Estimates for ideal, clean interfaces

Q: What does estimated r²SCAN+rVV10 give for Pm-3n Nb3Au(100) on P63/mmc Tm(0001)?
A: The W_sep is 3.47 J/m^2.

Task: estimate the estimated r²SCAN+rVV10 result for Pm-3m ThTe(110) on P4/mmm MnIr(112).
Answer: W_sep 3.57 J/m^2

Task: estimate the estimated r²SCAN+rVV10 result for tetragonal KInTe2 (110) deposited on rhombohedral InSe (0001).
Answer: W_sep 0.19 J/m^2

Q: What does estimated r²SCAN+rVV10 give for fcc Rh (100) deposited on hexagonal LiO (0001) (remark: this method failed a lab check: work of separation)?
A: The W_sep is 1.1 J/m^2.

Q: What does estimated r²SCAN+rVV10 give for tetragonal CuGaS2 (101) deposited on perovskite CaSnO3 (010)?
A: The W_sep is 0.81 J/m^2.

Q: What does estimated r²SCAN+rVV10 give for L10 MnPt (001) deposited on rhombohedral InSe (0001) (remark: this method failed a lab check: work of separation)?
A: The W_sep is 1.3 J/m^2.

Task: estimate the estimated r²SCAN+rVV10 result for hexagonal Zr3Al3C5 (0001) deposited on zircon-type ZrSiO4 (100) (remark: this method failed a lab check: work of separation).
Answer: W_sep 1.83 J/m^2

Q: What does estimated r²SCAN+rVV10 give for P42/nmc ZrO2(001) on Pnnm FeSe2(010)?
A: The W_sep is 0.72 J/m^2.

Task: estimate the estimated r²SCAN+rVV10 result for Pnma Nb2C(100) on Pbcn Mo2C(010).
Answer: W_sep 5.02 J/m^2

Q: What does estimated r²SCAN+rVV10 give for Tl(0001) on YTaO4(010) (M′-fergusonite structure) (remark: this method failed a lab check: a work of adhesion's change between two substrates)?
A: The W_sep is 0.48 J/m^2.

Task: estimate the estimated r²SCAN+rVV10 result for the HfO2 (−111) (baddeleyite structure)/CuZn (110) interface (remark: this method failed a lab check: a work of adhesion's change between two substrates).
Answer: W_sep 0.94 J/m^2

Task: estimate the estimated r²SCAN+rVV10 result for tetragonal VNi3 (001) deposited on cubic CuBr (100) (remark: this method failed a lab check: work of separation).
Answer: W_sep 2.08 J/m^2

Task: estimate the estimated r²SCAN+rVV10 result for CsCl-type YbPd (110) deposited on 1T-PdTe2 (0001).
Answer: W_sep 1.98 J/m^2

Q: What does estimated r²SCAN+rVV10 give for zinc-blende AlSb (100) deposited on tetragonal Ba3In2O6 (001)?
A: The W_sep is 1.58 J/m^2.

Q: What does estimated r²SCAN+rVV10 give for cubic InP (111)B deposited on hexagonal PbI2 (0001) [4H polytype]?
A: The W_sep is 0.16 J/m^2.

Q: What does estimated r²SCAN+rVV10 give for P6222 TaGe2(10-10) on I4/mmm Mn2Au(110)?
A: The W_sep is 2.53 J/m^2.

Task: estimate the estimated r²SCAN+rVV10 result for Cmcm ZrGe2(010) on P4/nmm TmOI(001) (remark: this method failed a lab check: work of separation).
Answer: W_sep 0.87 J/m^2

Task: estimate the estimated r²SCAN+rVV10 result for tetragonal Nb5Te4 (100) deposited on AuCu3-type TmIn3 (110).
Answer: W_sep 0.99 J/m^2

Task: estimate the estimated r²SCAN+rVV10 result for TaN (11-20) [P-62m] deposited on cubic Ge (100) (remark: this method failed a lab check: work of separation).
Answer: W_sep 1.36 J/m^2

Task: estimate the estimated r²SCAN+rVV10 result for P6/mmm LaZn5(0001) on Pm-3m TmTl(110).
Answer: W_sep 2.24 J/m^2

Q: What does estimated r²SCAN+rVV10 give for cubic ZrO2 (110) deposited on tetragonal KAgO (110)?
A: The W_sep is 1.34 J/m^2.

Task: estimate the estimated r²SCAN+rVV10 result for trigonal CaZn2P2 (0001) deposited on trigonal Nd2O2Se (0001).
Answer: W_sep 1.55 J/m^2

Task: estimate the estimated r²SCAN+rVV10 result for δ-NbN (100) deposited on hexagonal Ta2GaC (0001).
Answer: W_sep 3.46 J/m^2

Q: What does estimated r²SCAN+rVV10 give for fcc Pd (111) deposited on cubic RuGe (110) (remark: this method failed a lab check: work of separation)?
A: The W_sep is 3.5 J/m^2.

Q: What does estimated r²SCAN+rVV10 give for δ-NbN (100) deposited on tetragonal SrGa4 (112)?
A: The W_sep is 1.44 J/m^2.

Q: What does estimated r²SCAN+rVV10 give for cubic CoSi2 (110) deposited on orthorhombic In4Te3 (010) (remark: this method failed a lab check: work of separation)?
A: The W_sep is 0.96 J/m^2.

Q: What does estimated r²SCAN+rVV10 give for tetragonal Mn3Ga (001) deposited on bcc K (100)?
A: The W_sep is 0.86 J/m^2.

Q: What does estimated r²SCAN+rVV10 give for rhombohedral PdCoO2 (0001) deposited on hexagonal Ru (10-11)?
A: The W_sep is 5.74 J/m^2.

Task: estimate the estimated r²SCAN+rVV10 result for hexagonal SrPd5 (10-10) deposited on scheelite-type SrZnF4 (001) (remark: this method failed a lab check: work of separation).
Answer: W_sep 0.8 J/m^2

Q: What does estimated r²SCAN+rVV10 give for cubic FeRh (100) deposited on β-KBiS2 (10-14) (remark: this method failed a lab check: work of separation)?
A: The W_sep is 2.69 J/m^2.

Q: What does estimated r²SCAN+rVV10 give for antiperovskite K3OI (100) deposited on M-LiTa3O8 (110)?
A: The W_sep is 0.86 J/m^2.

Q: What does estimated r²SCAN+rVV10 give for Pnma PtGe(001) on R-3m KSmS2(10-14) (remark: this method failed a lab check: work of separation)?
A: The W_sep is 0.74 J/m^2.